# Properties predicted by machine learning for real and hypothetical materials

* hexagonal LaCu2 (0001) on rhombohedral Bi2Te2Se (0001), coincidence cell 2: ML-r2SCAN+rVV10 with HSE06 band edges (remark: this method failed a lab check) electron injection barrier -0.74 eV
* GaNi2PrSi2 [#65]: ML-r2SCAN meta-GGA electrical resistivity at 300 K 19.9 micro-ohm cm
* tetragonal Nb4N5 (100)/trigonal HfTe2 (0001) junction: ML-r2SCAN+rVV10 (remark: this method failed a lab check) interfacial work of separation 0.89 J/m2
* P-3m1 MgCl2(0001) on F-43m ZrCoBi(110): ML-r2SCAN+rVV10 (remark: this method failed a lab check) interfacial work of separation 0.22 J/m2
* CdMg2O3 [#9], O_Cd: ML-r2SCAN+rVV10 with HSE06 band edges (remark: further charges may be stable) (+/0) donor level above the valence band 1.19 eV
* CaNi3P4O14 [#14]: ML-r2SCAN+U and HSE06 electronic contribution to the dielectric constant 2.94
* AgCo3Si [#129]: ML-r2SCAN meta-GGA estimated band gap 0.00 eV
* WB2 on β-Ga2O3(100): ML-r2SCAN with HSE06 band edges (remark: this method failed a lab check) electron injection barrier 0.27 eV